Estimates, from a fitted model

Columns: ML-estimated modulus of compression [GPa]; ML-estimated Debye characteristic temperature [K]; ML-estimated formation enthalpy [eV/atom]; ML-estimated linear thermal expansion coefficient [10⁻⁶/K]
Ta0.31Zr0.69C0.94 = 250, 651, -1.01, 7.1
Sm3Fe5Re4O25 = 120, 355, -2.16, 7.3
Au0.2Pd0.8S2 = 45, 247, -0.22, 7.4
Hg0.8Fe0.2Se = 49, 149, -0.27, 9.0
NbTe = 100, 271, -0.40, 9.9
ReSiO4 = 160, 523, -2.25, 4.6
CdP = 66, 257, -0.17, 11.0
Ru3O = 260, 369, -0.26, 8.0